Estimated by a model fitted to DFT

estimated DFT-HSE06 predicts that the Sn–vacancy complex (Sn_Si–Vac_Si) in alpha-quartz silicon dioxide (P3221, trigonal) (remark: shallow levels aren't counted) has a transition level below conduction band (-1/-2) of 2.83 eV. ML-DFT-HSE06 gives Ge on Sc's site next to Li on Sc's site in cubic Sc2O3 (Ia-3) (remark: shallow levels aren't counted) a transition level below conduction band (+1/-1) of 4.62 eV. surrogate DFT-HSE06 predicts that the N–Hf complex (N_O–Hf_i) in baddeleyite-type hafnium dioxide (remark: shallow levels aren't counted) has a transition level below conduction band (+2/+1) of 1.68 eV. ML-estimated DFT-HSE06 predicts that the F–Zn complex (F_O–Zn_Mg) in periclase (magnesia) (remark: shallow levels aren't counted) has a transition level below conduction band (+1/0) of 0.97 eV. surrogate DFT-HSE06 predicts that the Ag–N complex (Ag_Y–N_O) in C-type yttrium(III) oxide (remark: shallow levels aren't counted) has a transition level below conduction band (+2/+1) of 3.81 eV. ML-DFT-HSE06 predicts that the N–P complex (N_Si–P_Si) in 4H-carborundum (remark: shallow levels aren't counted) has a transition level below conduction band (+1/0) of 1.25 eV. ML-predicted DFT-HSE06 gives the Ba–Nb complex (Ba_In–Nb_In) in c-indium sesquioxide (remark: shallow levels aren't counted) a transition level below conduction band (+2/+1) of 2.37 eV. ML-estimated DFT-HSE06 gives the Fe–Li complex (Fe_i–Li_i) in zinc-blende gallium(III) antimonide (F-43m, cubic) (remark: shallow levels aren't counted) a transition level below conduction band (+2/+1) of 0.72 eV. surrogate DFT-HSE06 predicts that the Cl–Te complex (Cl_O–Te_O) in dicopper oxide (Cu2O) (Pn-3m, cubic) (remark: shallow levels aren't counted) has a transition level below conduction band (+1/-1) of 0.74 eV. ML-estimated DFT-HSE06 gives the Fe–Si complex (Fe_Al–Si_Al) in alpha-aluminium oxide (R-3c, rhombohedral) (remark: shallow levels aren't counted) a transition level below conduction band (+3/+2) of 8.05 eV. surrogate DFT-HSE06 gives the Na–P complex (Na_Ga–P_Ga) in β-gallia (remark: shallow levels aren't counted) a transition level below conduction band (+1/0) of 3.33 eV. ML-estimated DFT-HSE06 gives the Be–La complex (Be_Ge–La_Ge) in alpha-quartz germanium oxide (P3121, trigonal) (remark: shallow levels aren't counted) a transition level below conduction band (-1/-2) of 1.74 eV.